Q: What does ML-r2SCAN+U give for MgZnCd2Ge2O8 (space group P4122)?
A: The vibrational free energy at 50 K is 67 meV atom⁻¹.

Task: estimate the ML-DFT-r2SCAN result for Sr2Ag2HfTe5 (space group C2/m).
Answer: vibrational free energy at 50 K 15 meV atom⁻¹

Task: estimate the ML-DFT-r2SCAN result for Sr3Ir2O7 (space group I4/mmm).
Answer: vibrational free energy at 50 K 53 meV atom⁻¹

Task: estimate the ML-DFT-r2SCAN result for Ba3Ni6Ir12Rh2 (space group I4/mmm).
Answer: vibrational free energy at 50 K 26 meV atom⁻¹

Task: estimate the ML-r2SCAN+rVV10 result for Sr3Nb6V2Te6O35 (space group P-1).
Answer: vibrational free energy at 50 K 66 meV atom⁻¹

Q: What does ML-r2SCAN+U give for K2U(PO4)2 (space group P-3)?
A: The vibrational free energy at 50 K is 78 meV atom⁻¹.

Q: What does ML-DFT-r2SCAN give for Zr6TaN8 (space group Fm-3m)?
A: The vibrational free energy at 50 K is 65 meV atom⁻¹.

Q: What does ML-DFT-r2SCAN give for BaRa3Y8Pd4O20 (space group P4/mbm)?
A: The vibrational free energy at 50 K is 53 meV atom⁻¹.

Q: What does ML-DFT-r2SCAN give for Ba3Al3TaSi2O14 (space group P321)?
A: The vibrational free energy at 50 K is 78 meV atom⁻¹.

Task: estimate the ML-DFT-r2SCAN result for Fe5GeB2 (space group I4/mcm).
Answer: vibrational free energy at 50 K 55 meV atom⁻¹

Q: What does ML-r2SCAN+U give for BaFe(WO4)2 (space group P-1)?
A: The vibrational free energy at 50 K is 66 meV atom⁻¹.

Task: estimate the ML-DFT-r2SCAN result for Lu7Tl7In2O15 (space group P4/mbm).
Answer: vibrational free energy at 50 K 43 meV atom⁻¹

Task: estimate the ML-r2SCAN+U result for MnHfZrO6 (space group P-31c).
Answer: vibrational free energy at 50 K 71 meV atom⁻¹

Q: What does ML-r2SCAN+U give for TlY8Mn7O24 (space group P2/c)?
A: The vibrational free energy at 50 K is 61 meV atom⁻¹.

Q: What does ML-DFT-r2SCAN give for RbCuHfSe2Te (space group Cmcm)?
A: The vibrational free energy at 50 K is 20 meV atom⁻¹.

Q: What does ML-r2SCAN+U give for beta-dinickel diphosphate?
A: The vibrational free energy at 50 K is 92 meV atom⁻¹.

Q: What does ML-r2SCAN+rVV10 give for manganese metagermanate (MnGeO3) (space group C2)?
A: The vibrational free energy at 50 K is 70 meV atom⁻¹.

Q: What does ML-DFT-r2SCAN give for CaPS (space group Pnma)?
A: The vibrational free energy at 50 K is 41 meV atom⁻¹.

Q: What does ML-DFT-r2SCAN give for Sc4Ge2O (space group I4/mmm)?
A: The vibrational free energy at 50 K is 38 meV atom⁻¹.

Task: estimate the ML-r2SCAN+U result for Sr3Sc2O6 (space group R-3c).
Answer: vibrational free energy at 50 K 55 meV atom⁻¹

Q: What does ML-DFT-r2SCAN give for BaLa2ZnO5 (space group I4/mcm)?
A: The vibrational free energy at 50 K is 45 meV atom⁻¹.

Q: What does ML-r2SCAN+U give for Au6MnF12 (space group R-3)?
A: The vibrational free energy at 50 K is 37 meV atom⁻¹.

Task: estimate the ML-DFT-r2SCAN result for Gd3GaB2O9 (space group P4/mmm).
Answer: vibrational free energy at 50 K 82 meV atom⁻¹

Q: What does ML-DFT-r2SCAN give for Ba2VS3F2 (space group Pnma)?
A: The vibrational free energy at 50 K is 36 meV atom⁻¹.